Surrogate-model predictions

compound & theory & remark & result \\
\hline
γ-Ni(111)/cubic GaP(110) interface & surrogate r2SCAN+rVV10 & this method failed a lab check: work of separation & work of separation per unit area 2.55 J m⁻² \\
Cu(111) on Mo-ended Mo2B(001) (CuAl2 structure) & surrogate r2SCAN+rVV10 & this method has passed no lab check, and failed one on pairs that react & interface separation energy 4.02 J m⁻² \\
R-3m Pt3Te4(0001) on C2/m NbAs2(20-1) & surrogate r2SCAN+rVV10 & - & work of separation per unit area 0.83 J m⁻² \\
hexagonal NiAs(101̄0)/hexagonal Mg(101̄1) interface & surrogate r2SCAN+rVV10 & - & work of separation per unit area 2 J m⁻² \\
TaN(101̄0) (P6̄m2)/tetragonal Ni₂B(101) interface & surrogate r2SCAN+rVV10 & - & work of separation per unit area 2.27 J m⁻² \\
cubic ZnTe(110)/rhombohedral NaHF₂(112̄0) interface & surrogate r2SCAN+rVV10 & - & work of separation per unit area 0.35 J m⁻² \\
Pnma SrZrO3(010) on P4/nmm LaOF(001) & surrogate r2SCAN+rVV10 & - & work of separation per unit area 1.93 J m⁻² \\
hexagonal Mg(101̄1)/cubic Li₂Se(111) interface & surrogate r2SCAN+rVV10 & this method failed a lab check: work of separation & work of separation per unit area 0.32 J m⁻² \\
rhombohedral Y₂C(0001)/cubic Rb₂TeCl₆(111) interface & surrogate r2SCAN+rVV10 & this method failed a lab check: work of separation & work of separation per unit area 2.75 J m⁻² \\
hexagonal Ru(101̄1)/tetragonal Ta₂Ni(110) interface & surrogate r2SCAN+rVV10 & - & work of separation per unit area 6.11 J m⁻² \\
Pm-3m AuZn(110) on P63/mmc LiO(10-10) & surrogate r2SCAN+rVV10 & this method failed a lab check: work of separation & work of separation per unit area 1.35 J m⁻² \\
interface between Al(001) and LaScO₃(010) & surrogate r2SCAN+rVV10 & this method failed a lab check: a work of adhesion's change between two substrates & interface separation energy 1.65 J m⁻² \\
hexagonal Cr₂AlC(101̄0)/tetragonal Ba₂ZnN₂(110) interface & surrogate r2SCAN+rVV10 & this method failed a lab check: work of separation & work of separation per unit area 1.55 J m⁻² \\
hexagonal Nb₃Se₄(101̄0)/hexagonal TiSe(101̄0) interface & surrogate r2SCAN+rVV10 & - & work of separation per unit area 1.07 J m⁻² \\
I4/m Hf5Te4(110) on Fm-3m CaO(100) & surrogate r2SCAN+rVV10 & this method failed a lab check: work of separation & work of separation per unit area 0.57 J m⁻² \\
pyrite-type PdAs₂(110)/monoclinic As₂S₃(010) interface & surrogate r2SCAN+rVV10 & this method failed a lab check: work of separation & work of separation per unit area 0.49 J m⁻² \\
Fm-3m Cu(100) on Pnma Ni2Ge(100) & surrogate r2SCAN+rVV10 & - & work of separation per unit area 2.84 J m⁻² \\
orthorhombic YCuS₂(001)/trigonal SnSe₂(0001) interface & surrogate r2SCAN+rVV10 & - & work of separation per unit area 0.32 J m⁻² \\
orthorhombic Ru₅Si₃(100)/cubic YP(100) interface & surrogate r2SCAN+rVV10 & - & work of separation per unit area 2.51 J m⁻² \\
cubic BAs(100)/β-CdUO₄(010) interface & surrogate r2SCAN+rVV10 & - & work of separation per unit area 1.42 J m⁻² \\
tetragonal CuAlS₂(101)/monoclinic V₂O₅(001) interface & surrogate r2SCAN+rVV10 & - & work of separation per unit area 0.47 J m⁻² \\
B2 NdCd(111)/hexagonal LiPd(101̄1) interface & surrogate r2SCAN+rVV10 & - & work of separation per unit area 2.19 J m⁻² \\
orthorhombic IrGe(001)/trigonal Ag₂F(101̄0) interface & surrogate r2SCAN+rVV10 & - & work of separation per unit area 2.2 J m⁻² \\
Pnma CoB(210) on Cmc21 K2Se3(010) & surrogate r2SCAN+rVV10 & this method failed a lab check: work of separation & work of separation per unit area 1.43 J m⁻² \\